ML estimates for possibly hypothetical materials (not calculations).

[ML-r2SCAN+rVV10] tetragonal Zn2Mg7As2Te6 (#115), temperature: 300: mean κ_lat at room temperature with no phonon–isotope scattering (r2SCAN phonon BTE) = 10.2 W m⁻¹ K⁻¹
[ML-r²SCAN] Sr5Sb4 (Cmce): mean κ_lat at room temperature with no phonon–isotope scattering (r2SCAN phonon BTE) = 1.13 W m⁻¹ K⁻¹
[ML-r2SCAN+rVV10] monoclinic Re3HSe4 (#12), at 300 kelvin: isotopically pure lattice thermal conductivity = 7.3 W m⁻¹ K⁻¹
[ML-r2SCAN+rVV10] YZr2Pt3InBi2 (C2), temperature: 300: mean κ_lat at room temperature with no phonon–isotope scattering (r2SCAN phonon BTE) = 6.3 W m⁻¹ K⁻¹
[ML-r²SCAN] monoclinic CaBa3P2N6 (#12): mean κ_lat at room temperature with no phonon–isotope scattering (r2SCAN phonon BTE) = 3.13 W m⁻¹ K⁻¹
[ML-r2SCAN+U] tetragonal LaAsOS2 (#129), at 300 kelvin: isotopically pure lattice thermal conductivity = 4.0 W m⁻¹ K⁻¹
[ML-r2SCAN+U] trigonal SnCoSO6 (#163), at 300 kelvin: isotopically pure lattice thermal conductivity = 9.3 W m⁻¹ K⁻¹
[ML-r2SCAN+rVV10] K27NaLi4Si32 (R3): mean κ_lat at room temperature with no phonon–isotope scattering (r2SCAN phonon BTE) = 0.44 W m⁻¹ K⁻¹
[ML-r²SCAN] monoclinic KRb5F6 (#12): mean κ_lat at room temperature with no phonon–isotope scattering (r2SCAN phonon BTE) = 1.51 W m⁻¹ K⁻¹
[ML-r²SCAN] monoclinic HfBaGeO5 (#14): mean κ_lat at room temperature with no phonon–isotope scattering (r2SCAN phonon BTE) = 3.3 W m⁻¹ K⁻¹
[ML-r²SCAN] monoclinic AuAl12Be2Rb9 (#8), at 300 kelvin: isotopically pure lattice thermal conductivity = 0.66 W m⁻¹ K⁻¹
[ML-r2SCAN+rVV10] tetragonal ZnCd2HgS4 (#121): mean κ_lat at room temperature with no phonon–isotope scattering (r2SCAN phonon BTE) = 2.25 W m⁻¹ K⁻¹
[ML-r2SCAN+rVV10] orthorhombic Cd5KAs3Se (#73), temperature: 300: mean κ_lat at room temperature with no phonon–isotope scattering (r2SCAN phonon BTE) = 0.55 W m⁻¹ K⁻¹
[ML-r2SCAN+rVV10] Ge2TeS2 (Cc): mean κ_lat at room temperature with no phonon–isotope scattering (r2SCAN phonon BTE) = 0.55 W m⁻¹ K⁻¹
[ML-r²SCAN] monoclinic K2SiO3 (#14), at 300 kelvin: isotopically pure lattice thermal conductivity = 1.20 W m⁻¹ K⁻¹
[ML-r2SCAN+rVV10] hexagonal HfBaSe3 (#185): mean κ_lat at room temperature with no phonon–isotope scattering (r2SCAN phonon BTE) = 1.16 W m⁻¹ K⁻¹
[ML-r2SCAN+U] Ca14BeNiO16 (P4/mmm), at 300 K: isotopically pure lattice thermal conductivity = 7.9 W m⁻¹ K⁻¹
[ML-r²SCAN] orthorhombic Sn2Ga2S5 (#33), at 300 kelvin: isotopically pure lattice thermal conductivity = 1.36 W m⁻¹ K⁻¹
[ML-r2SCAN+rVV10] triclinic Al2Ba2Te5 (#1), at 300 kelvin: isotopically pure lattice thermal conductivity = 0.55 W m⁻¹ K⁻¹
[ML-r²SCAN] trigonal PdCdTeO6 (#163): mean κ_lat at room temperature with no phonon–isotope scattering (r2SCAN phonon BTE) = 11.3 W m⁻¹ K⁻¹
[ML-r²SCAN] trigonal Ni7CaO8 (#156), temperature: 300: mean κ_lat at room temperature with no phonon–isotope scattering (r2SCAN phonon BTE) = 11.2 W m⁻¹ K⁻¹
[ML-r2SCAN+rVV10] monoclinic ZrY14Te7Se16 (#12), temperature: 300: mean κ_lat at room temperature with no phonon–isotope scattering (r2SCAN phonon BTE) = 2.49 W m⁻¹ K⁻¹
[ML-r²SCAN] monoclinic SiPN3 (#9), at 300 kelvin: isotopically pure lattice thermal conductivity = 97 W m⁻¹ K⁻¹
[ML-r²SCAN] BiAsTe3 (R3m): mean κ_lat at room temperature with no phonon–isotope scattering (r2SCAN phonon BTE) = 1.04 W m⁻¹ K⁻¹
[ML-r²SCAN] monoclinic PdBe2Te2S (#12), at 300 kelvin: isotopically pure lattice thermal conductivity = 14.0 W m⁻¹ K⁻¹
[ML-r²SCAN] orthorhombic TiZnO3 (#65), at 300 kelvin: isotopically pure lattice thermal conductivity = 5.0 W m⁻¹ K⁻¹
[ML-r²SCAN] triclinic Mo12AlLu6GdO48 (#1), at 300 kelvin: isotopically pure lattice thermal conductivity = 1.34 W m⁻¹ K⁻¹
[ML-r²SCAN] triclinic Ta2Zr3Hf2CuO16 (#1), temperature: 300: mean κ_lat at room temperature with no phonon–isotope scattering (r2SCAN phonon BTE) = 3.6 W m⁻¹ K⁻¹
[ML-r2SCAN+rVV10] monoclinic AgAsSe2 (#15), at 300 kelvin: isotopically pure lattice thermal conductivity = 0.63 W m⁻¹ K⁻¹
[ML-r2SCAN+U] FePO4 (P3121), at 300 K: isotopically pure lattice thermal conductivity = 1.76 W m⁻¹ K⁻¹
[ML-r2SCAN+rVV10] monoclinic AlNi2Hf2Sb (#5): mean κ_lat at room temperature with no phonon–isotope scattering (r2SCAN phonon BTE) = 11.0 W m⁻¹ K⁻¹
[ML-r²SCAN] Ca3Ga2As4 (C2/c), temperature: 300: mean κ_lat at room temperature with no phonon–isotope scattering (r2SCAN phonon BTE) = 1.58 W m⁻¹ K⁻¹